# Estimates from a network trained on simulations for materials that may not exist (not first-principles results)

GeMnCu4Zn2 (P4/mmm) by ML-DFT (r2SCAN) -> plasma frequency 6.2 eV
Nb₃ReOs(0001) surface (R-3m) by ML-DFT (r2SCAN) -> surface energy per unit area 3.1 J/m²
melt-quenched amorphous Ge₁₃Si₁₈As₂₀Te₄₉ by an ML model of a learned potential -> ρ 4.7 g/cm³
LaMg₂Zn₃ (P6₃/mmc) by ML-DFT (r2SCAN) -> plasma frequency 3.8 eV